These calculated values have been blurred a little, so none is exact.

Property: charge-state transition level (0/+1) referenced to the VBM; system: interstitial lithium next to a scandium substitutional on hafnium (Li_i–Sc_Hf) in monoclinic HfO2 (P21/c); approximate PBE0 value: about 0.5 eV.
Note on Sr on Hf's site next to Sr on Hf's site in HfZrO4 (Pc, an ordered alloy) (remark: the host may rearrange around Sr_Hf–Sr_Hf(+1); a lower state of Sr_Hf–Sr_Hf(+1) may be missing; the host may rearrange around Sr_Hf–Sr_Hf(0)): charge-state transition level (0/+1) referenced to the VBM with approximate DFT-HSE06 is 0.5 eV.
For a tungsten substitutional on hafnium next to an aluminum substitutional on hafnium (WHf–AlHf) in monoclinic HfZrO4 (Pc, alloy with ordered site occupancy), we find the approximate DFT-HSE06 charge-state transition level (−2/−1) referenced to the VBM to be about 4.51 eV.
Modelling a vanadium substitutional on silicon next to a fluorine substitutional on carbon in 4H-SiC (P63mc) with approximate DFT-r2SCAN, one finds that the charge-state transition level (0/+2) referenced to the VBM is about 1.06 eV.
Within the approximate DFT-r2SCAN approximation, the charge-state transition level (−5/−3) referenced to the VBM for a vacancy on the hafnium sublattice next to a fluorine substitutional on oxygen (VHf–FO) in ferroelectric orthorhombic HfO2 (remark: F_O–v_Hf(-5) may not be converged; F_O–v_Hf can rearrange into a lower defect) takes the value 5.2 eV.
